Learned estimates of DFT results for known or invented materials (not calculations)

Within ML-r2SCAN+rVV10, a (111)-oriented cubic ThGa3 surface [Pm-3m, No. 221] is found to have a workfunction of 3.80 eV.

the SiGe (Ge fraction 0.46875)–GaAsSb (Sb fraction 0.1875) heterointerface on Si0.53125Ge0.46875(001) was studied in ML-HSE06 with spin–orbit coupling (remark: this method failed a lab check), where its valence band offset Ev(Si0.53125Ge0.46875) − Ev(GaAs0.8125Sb0.1875) equals -0.29 eV.

Within ML-r2SCAN, a (101)-oriented monoclinic Mg6Ti9N16 surface [C2/m, No. 12] is found to have an ionization energy of 4.42 eV.

monoclinic Zn2AuGa2 [C2/m, No. 12] was studied in ML-r2SCAN, where its predicted Eg equals 0.00 eV.

CaTi on amorphous ZrO2 with 4.5 O/nm² between them was studied in ML-r2SCAN (remark: a learned potential made the glass), where its work per unit area to separate the interface without relaxation equals 3.83 J/m2.

tetragonal NiRhSn4 [P4/mmm, No. 123] was studied in ML-r2SCAN, where its electrical resistivity at 300 K equals 11.8 uOhm cm.

Within ML-r2SCAN+rVV10, 70.9Y2O3–29.1MgO glass (mol%) (remark: a learned potential made the glass) is found to have a density of 4.86 g/cm3.

Within ML-r2SCAN with HSE06 band edges, a ScPd contact to boron arsenide (110) (remark: this method failed a lab check) is found to have an n-type Schottky barrier height of 1.44 eV.

99.5SiO2–0.5Na2O glass (mol%) was studied in ML-r2SCAN+rVV10 (remark: a learned potential made the glass), where its formation energy equals -2.97 eV atom⁻¹.

Within ML-r2SCAN+rVV10, a (010)-oriented monoclinic ScZr15Si16 surface [Cm, No. 8] is found to have a workfunction of 3.92 eV.

Within ML-HSE06 with spin–orbit coupling, Si0.65625Ge0.3125Sn0.03125/AlAs0.4375P0.4375Sb0.125 on Si0.59375Ge0.40625(001) (remark: this method failed a lab check) is found to have a conduction band offset Ec(AlAs0.4375P0.4375Sb0.125) − Ec(Si0.65625Ge0.3125Sn0.03125) of -0.02 eV.

the β-Al0.75In0.5Ga0.75O3–β-(Al0.25Ga0.75)2O3 heterointerface on β-Al1.5Ga0.5O3(−201) was studied in an ML model of a dielectric-dependent hybrid with spin–orbit coupling (remark: this method failed a lab check), where its valence band offset Ev(β-Al0.75In0.5Ga0.75O3) − Ev(β-Al0.5Ga1.5O3) equals 0.41 eV.

Within ML-HSE06, orthorhombic RbLiCaP2O7 [Cmc21, No. 36] is found to have a predicted Eg of 6.88 eV.

Within ML-r2SCAN, hexagonal YCu4In [P63mc, No. 186] is found to have an electrical resistivity at 300 K of 31.5 uOhm cm.

P on Ga's site in GaAlP2 [I-42d] (in the growth that favours it most) was studied in ML-r2SCAN with HSE06 band edges (remark: further charges may be stable), where its formation energy with the Fermi level at midgap equals 1.74 eV.

TaS [P-6m2] was studied in ML-PBEsol, where its bulk modulus K equals 215 GPa.

Within ML-r2SCAN, a (110)-oriented tetragonal Zr7TiIr4C12 surface [P4mm, No. 99] is found to have a workfunction of 4.06 eV.

tetragonal NbPO5 [P42, No. 77] was studied in ML-r2SCAN, where its high-frequency relative permittivity equals 3.80.

P6/mmm NbAu2(11-20) on I-42m Cu2HgGeS4(001) was studied in ML-r2SCAN+rVV10 with HSE06 band edges (remark: this method failed a lab check), where its n-type Schottky barrier height equals 0.40 eV.

trigonal Cs8Sb2Se [P3, No. 143] was studied in ML-r2SCAN+rVV10, where its bulk modulus K equals 11.4 GPa.

Within ML-r2SCAN, a (110)-oriented tetragonal Zr2TiSi2 surface [P4/mbm, No. 127] is found to have a surface energy per unit area of 2.28 J/m2.

Within ML-r2SCAN, the largely disordered zinc–alumina interface (remark: a learned potential made the glass) is found to have a work per unit area to separate the interface without relaxation of 0.77 J/m2.

Within ML-r2SCAN, Sr2YMg8Pd2 [I4/mmm] is found to have a shear modulus μ of 18.9 GPa.

amorphous As55Ta23Al12Y10 oxide was studied in an ML model of a learned potential, where its density equals 4.57 g/cm3.